ScMnV4SbO16 [P42nm, no. 102]; ML-r²SCAN+U; estimated band gap volume deformation potential: -1.94 eV